These calculated values have been blurred a little, so none is exact

We ran approximate HSE06 on Mg substituting for Zr and an extra H atom between lattice sites on neighbouring sites in monoclinic ZrO2 and found that its binding energy (positive if they attract) (Fermi level at mid-gap) is 1.23 eV.
We ran approximate HSE06 on a complex of N replacing an O atom and a vacancy on the O site in HfO2 (space group Pca21) (remark: a level of N_O–v_O may be missing) and found that its transition level for +1/0 relative to the VBM is 4.25 eV.
We ran approximate r2SCAN on the +1 state of P_Si with a neighbouring V_Si in SiC (space group F-43m) (3C) (remark: In r2SCAN the search met a form with two or more host atoms on other elements' sites, 3.4 eV under the path's top; The program warned of excitonic_instability at the lowest form or on the highest hop, so an electronic state may not be the lowest; At the highest saddle the closed shell isn't the lowest electronic state; If the spin changes on the way, to 2 unpaired electrons, the barrier in r2SCAN could be as low as 5.68 eV; If the spin changes on the way, to 2 unpaired electrons, the barrier in HSE06 could be as low as 6.40 eV) and found that its migration enthalpy (in all three dimensions) is 6.61 eV.
When a Ti atom occupying an Al site paired with Zn on the Al site in wurtzite AlN is calculated with approximate HSE06 (remark: at or just beyond a band edge in HSE06), the position of the -1/-2 level above the VBM is 5.76 eV.
When vacancy-assisted Fe on Al sites (with V_Al) [-3] in Al2O3 (corundum, unpaired electrons: 5) is calculated with approximate r2SCAN (remark: 1 of the search's elastic bands or relaxations gave no result, which could hide a lower path), the hopping barrier for long-range diffusion (in all three dimensions) is 2.43 eV.